Surrogate-model predictions

TiGa3(001)/InTe(111) junction
functional: ML-estimated r2SCAN+rVV10
ideal work of separation (W_sep): 1.48 J/m^2

Ir(001) on MgAl2O4(001) (spinel structure)
functional: ML-estimated r2SCAN+rVV10
remark: this method failed a lab check: a work of adhesion's change between two substrates
separation work: 1.07 J/m^2

HfSi(001)/ferroelectric orthorhombic ZrO2(100) junction
functional: ML-estimated r2SCAN+rVV10
remark: this method failed a lab check: work of separation
ideal work of separation (W_sep): 1.91 J/m^2

Nb(110)/ZrGe2(010) junction
functional: ML-estimated r2SCAN+rVV10
ideal work of separation (W_sep): 4.47 J/m^2

Cr(111)/cubic ZrO2(111) junction
functional: ML-estimated r2SCAN+rVV10
remark: this method failed a lab check: work of separation
ideal work of separation (W_sep): 1.58 J/m^2

K2PdCl4(001)/ZnAl2S4(100) junction
functional: ML-estimated r2SCAN+rVV10
ideal work of separation (W_sep): 0.3 J/m^2

ScAl3(110)/Al(100) junction
functional: ML-estimated r2SCAN+rVV10
ideal work of separation (W_sep): 2.32 J/m^2

I41/amd YSi2(001) on C2/m Sb2AsS2(20-1)
functional: ML-estimated r2SCAN+rVV10
remark: this method failed a lab check: work of separation
ideal work of separation (W_sep): 0.59 J/m^2

Li(110)/GdTaO4(010) junction
functional: ML-estimated r2SCAN+rVV10
remark: this method failed a lab check: work of separation
ideal work of separation (W_sep): 1.45 J/m^2

AuSn4(010)/BaHBr(001) junction
functional: ML-estimated r2SCAN+rVV10
remark: this method failed a lab check: work of separation
ideal work of separation (W_sep): 0.3 J/m^2

PrH2(111)/Ag2GeS3(100) junction
functional: ML-estimated r2SCAN+rVV10
remark: this method failed a lab check: work of separation
ideal work of separation (W_sep): 1.33 J/m^2

Hf3Te2(001)/rhombohedral Ga2O3(01-12) junction
functional: ML-estimated r2SCAN+rVV10
remark: this method failed a lab check: work of separation
ideal work of separation (W_sep): 0.49 J/m^2

InN(10-10)/NaCl(100) junction
functional: ML-estimated r2SCAN+rVV10
ideal work of separation (W_sep): 0.48 J/m^2

V(110) on TaN(10−11) (ε-TaN structure)
functional: ML-estimated r2SCAN+rVV10
remark: this method has passed no lab check, and failed one on pairs that react
separation work: 4.63 J/m^2

CaAg(001)/cubic CdS(100) junction
functional: ML-estimated r2SCAN+rVV10
remark: this method failed a lab check: work of separation
ideal work of separation (W_sep): 1.66 J/m^2

P63/mcm Sc5Ge3(10-10) on R3m BaTiO3(11-20)
functional: ML-estimated r2SCAN+rVV10
remark: this method failed a lab check: work of separation
ideal work of separation (W_sep): 2.35 J/m^2

Fe(110) deposited on α-silicon nitride-type Si3N4(0001)
functional: ML-estimated r2SCAN+rVV10
remark: this method failed its lab check
separation work: 2.7 J/m^2

SrRuO3(010)/NbIr(101) junction
functional: ML-estimated r2SCAN+rVV10
ideal work of separation (W_sep): 4.33 J/m^2

DyH2(111)/Nb2C(201) junction
functional: ML-estimated r2SCAN+rVV10
ideal work of separation (W_sep): 2.5 J/m^2

Cmcm ScSi(010) on Cmcm ScGe2(001)
functional: ML-estimated r2SCAN+rVV10
ideal work of separation (W_sep): 2 J/m^2

I41md NbP(101) on R-3m RbErO2(0001)
functional: ML-estimated r2SCAN+rVV10
remark: this method failed a lab check: work of separation
ideal work of separation (W_sep): 0.6 J/m^2

P42/mnm IrO2(101) on Fm-3m Pb(100)
functional: ML-estimated r2SCAN+rVV10
ideal work of separation (W_sep): 1.84 J/m^2

Mo5Si3(110)/Ca(110) junction
functional: ML-estimated r2SCAN+rVV10
ideal work of separation (W_sep): 2.31 J/m^2

P63/mmc Re(0001) on F-43m AlAs(111)B
functional: ML-estimated r2SCAN+rVV10
remark: this method failed a lab check: work of separation
ideal work of separation (W_sep): 2.85 J/m^2